Surrogate-model predictions

crystal	space group	system	method	result
zinc-blende GaSb	-	C(i) in charge state -2	surrogate r2SCAN	kinetic barrier to long-range diffusion 0.74 eV
SrTiO3	I4/mcm	diffusing Al interstitials carrying total charge +1, tetragonal	surrogate r2SCAN	diffusion barrier 1 eV
zinc-blende InP	-	mobile interstitial Ti in charge state +3	ML-HSE06	long-range migration barrier 1.72 eV
WSe2	-	Cu on interstitial sites with charge +2, bulk 2H	estimated r2SCAN	activation energy for migration 0.74 eV
SnO	P4/nmm	interstitial Mn atoms [+1], tetragonal	ML-estimated r2SCAN	long-range migration barrier 0.69 eV
AlAs	-	I in interstitial configuration [-1], zinc-blende	ML-r2SCAN	migration energy 1.16 eV
ZrSiO4	-	+1 state of mobile interstitial Ga, zircon-type	ML-estimated r2SCAN	long-range migration barrier 0.21 eV
GeO2	P3121	Mo migration by the interstitial mechanism, α-quartz, charge +3	ML-estimated r2SCAN	kinetic barrier to long-range diffusion 1.12 eV
MgO	Fm-3m	interstitial Fe diffusion, rock-salt, charge +1	ML-estimated HSE06	migration energy 0.24 eV
GaP	F-43m	interstitial Si diffusion, zinc-blende, charge +4	ML-predicted HSE06	kinetic barrier to long-range diffusion 2.14 eV
HfO2	-	N_O-V_O pair in the +1 charge state, polar orthorhombic	ML-predicted r2SCAN	rate-limiting migration barrier 1.23 eV
YF3	-	Se_F + V_F complex [0], orthorhombic	ML-predicted r2SCAN	migration energy 1.43 eV
CdTe	F-43m	diffusing Ru interstitials in the +3 charge state, zinc-blende	ML-r2SCAN	migration enthalpy 0.86 eV
ZrO2	P42/nmc	diffusing Mo interstitials carrying total charge +3, tetragonal	estimated r2SCAN	long-range migration barrier 2.61 eV
Y2O3	-	diffusing Ti interstitials [0], bixbyite	estimated r2SCAN	energy barrier for diffusion (excluding formation) 1.64 eV
ZrN	Fm-3m	Nb on the N site paired with a N vacancy, rock-salt	ML-estimated r2SCAN	diffusion barrier 4.17 eV